CaZrGeO5 [P-1], (122) surface / ML-r²SCAN / ionization potential 6.67 eV
(210) Mg$_{9}$Al$_{16}$Zn$_{6}$Cu$_{3}$Ir$_{8}$ surface [F$\bar{4}$3m] / ML-r²SCAN / work function Φ 4.03 eV
Ba$_{3}$Ra$_{3}$Sr$_{2}$Ca$_{4}$O$_{12}$ [P2$_{1}$] / ML-r2SCAN+rVV10 / ΔE$_{f}$ -2.92 eV atom⁻¹
SrYMgSbTe3 [R-3m] / ML-HSE / predicted energy band gap 0.70 eV
NaCa$_{2}$ScCl$_{8}$ [P2/m] / ML-r2SCAN+rVV10 / ΔE$_{f}$ -2.56 eV atom⁻¹
Rh(001)/zircon-structured YVO$_{4}$(100) / ML-r2SCAN+rVV10 with HSE06 band edges / E$_{c}$ − E$_{F}$ at the interface 0.68 eV
Ra$_{5}$In$_{2}$Ga$_{3}$Ge$_{2}$N$_{11}$ [P1] / ML-r²SCAN (remark: without LO-TO splitting) / ω$_{max}$(Γ) 725 cm^-1
Ga$_{2}$InSb$_{3}$ [I$\bar{4}$m2], In/Ga site exchange, charge: 0 / ML-r2SCAN+rVV10 / E$_{f}$ (close antisite pair) -0.05 eV
crystalline MoZrC$_{2}$ gate on ZrO$_{2}$, interfacial oxygen 7 nm⁻² / ML-r²SCAN (remark: a learned potential made the glass) / work of separation with slabs frozen at the interface geometry 3.12 J m⁻²
Ba21ZrAl9 [P312] / ML-r²SCAN / predicted energy band gap 0.00 eV
(011) LuLaC$_{4}$ surface [P2/c] / ML-r²SCAN / work function Φ 2.55 eV
ZrTi2Ir3 [P4/mmm] / ML-r²SCAN / bulk modulus K 225 GPa
Hf2MoAl [Fm-3m] / ML-r²SCAN / elastic shear modulus 58 GPa
Ti$_{3}$Pd$_{5}$–SiGe(110) interface / ML-r²SCAN / energy per unit interface area 0.04 J m⁻²
a-La$_{2}$O$_{3}$-Nb$_{2}$O$_{5}$-Ta$_{2}$O$_{5}$ (41 mol% Nb$_{2}$O$_{5}$ and 13 mol% Ta$_{2}$O$_{5}$, balance La$_{2}$O$_{3}$) / ML-r2SCAN with HSE06's shift (remark: a learned potential made the glass; this method failed a lab check) / predicted Tauc bandgap E$_{g}$ 4.66 eV
LiMg$_{6}$ScO$_{8}$ [P4/mmm] / ML-r2SCAN, without spin-orbit coupling, over all directions / electron effective mass 0.68 m0
TaNb$_{4}$C$_{4}$ [I4/m] / ML-r²SCAN / plasma energy ħω_p (r2SCAN) 4.06 eV
Co(0001)/rutile-structured SnO$_{2}$(101) / ML-r2SCAN+rVV10 (remark: this method failed a lab check) / interface separation energy 2.31 J m⁻²
ReSi–6H-SiC(000$\bar{1}$) interface / ML-r2SCAN with HSE06 band edges (remark: this method failed a lab check) / E$_{c}$ − E$_{F}$ at the interface 1.33 eV
AlSb/Cd0.8125Mg0.1875S0.5625Se0.4375 on InP(110) / ML-HSE06 + spin-orbit coupling (remark: this method failed a lab check) / valence band discontinuity ΔE$_{v}$ (positive if higher in the first layer) 1.86 eV
Tl(0001) on AlPO4(10−12) (berlinite structure) / ML-r2SCAN+rVV10 with HSE06 band edges / E$_{c}$ − E$_{F}$ at the interface 2.04 eV
amorphous Hf55Nb22Si12Mg11 oxide / ML-r2SCAN with HSE06's shift (remark: a learned potential made the glass; this method failed a lab check) / predicted Tauc bandgap E$_{g}$ 4.49 eV
Tl(0001)/β-NaFeO2-structured MgSiN$_{2}$(100) / ML-r2SCAN+rVV10 (remark: this method failed a lab check) / interface separation energy 0.96 J m⁻²
Ag$_{2}$FeGaO$_{4}$ [P$\bar{3}$m1] / ML-r2SCAN+U (remark: without LO-TO splitting) / ω$_{max}$(Γ) 676 cm^-1